A fitted model's guesses.

Calculations on CeFeCl₆ (No. 15) with ML-HSE06 yield a clamped-ion dielectric permittivity ε(∞) of 3.52.
With ML-r²SCAN, we obtain for FeB2AuSe2S2 (P-1) a clamped-ion dielectric permittivity ε(∞) of 10.0.
Calculations on Ni₂CaGeO₆ (No. 14) with ML-r2SCAN+U and HSE06 yield a clamped-ion dielectric permittivity ε(∞) of 5.74.
With ML-r2SCAN+U and HSE06, we obtain for MnBiLi₄O₆ (No. 5) a clamped-ion dielectric permittivity ε(∞) of 4.10.
With ML-r²SCAN, we obtain for RbFr₃H₁₂F₁₆ (No. 14) a clamped-ion dielectric permittivity ε(∞) of 1.96.
With ML-r2SCAN+U and HSE06, we obtain for V₂MnMgO₈ (No. 12) a clamped-ion dielectric permittivity ε(∞) of 4.51.
Calculations on Ga₃AlBa₄O₁₀ (No. 6) with ML-HSE06 yield a clamped-ion dielectric permittivity ε(∞) of 3.24.
With ML-HSE06, we obtain for CuBaTeF (No. 129) a clamped-ion dielectric permittivity ε(∞) of 5.63.
With ML-r2SCAN and r2SCAN+rVV10, we obtain for Sr3Te2S (P-3m1) a clamped-ion dielectric permittivity ε(∞) of 5.07.
With ML-HSE06, we obtain for ordered W₀.₇₅Mo₀.₂₅S₂ (No. 187) a clamped-ion dielectric permittivity ε(∞) of 10.6.
Calculations on InMg₂CuS₄ (No. 121) with ML-r²SCAN yield a clamped-ion dielectric permittivity ε(∞) of 5.41.
Calculations on CuSeO4 (P21/m) with ML-r2SCAN and HSE06 yield a clamped-ion dielectric permittivity ε(∞) of 3.40.
Calculations on Mg₃Se₂Br₂ (No. 199) with ML-r2SCAN and r2SCAN+rVV10 yield a clamped-ion dielectric permittivity ε(∞) of 4.11.
Calculations on ZnAg₃F₁₂ (No. 87) with ML-PBEsol+U yield a clamped-ion dielectric permittivity ε(∞) of 4.42.
With ML-HSE06, we obtain for Hf₂YLiN₄ (No. 5) a clamped-ion dielectric permittivity ε(∞) of 7.55.
With ML-HSE06, we obtain for PaSbO₅ (No. 15) a clamped-ion dielectric permittivity ε(∞) of 3.99.
Calculations on Pt₄Ti₆Pu₅O₃₀ (No. 109) with ML-HSEsol yield a clamped-ion dielectric permittivity ε(∞) of 6.22.
With ML-r²SCAN, we obtain for V₂HfBaO₈ (No. 164) a clamped-ion dielectric permittivity ε(∞) of 3.59.
With ML-HSE06, we obtain for FeInF6 (P-1) a clamped-ion dielectric permittivity ε(∞) of 2.34.
With ML-r2SCAN+U and HSE06, we obtain for MnIn₇AsO₈ (No. 5) a clamped-ion dielectric permittivity ε(∞) of 5.77.
Calculations on AlLaSr₂O₅ (No. 5) with ML-r²SCAN yield an ε_elec from r2SCAN of 3.63.
Calculations on FeMn₂BSe₃O₁₄ (No. 147) with ML-r2SCAN+U and HSE06 yield a clamped-ion dielectric permittivity ε(∞) of 3.33.
Calculations on YSbP₄O₁₄ (No. 215) with ML-r²SCAN yield an ε_elec from r2SCAN of 2.59.
With ML-HSE06, we obtain for MgPt(ScO3)2 (R-3) a clamped-ion dielectric permittivity ε(∞) of 4.41.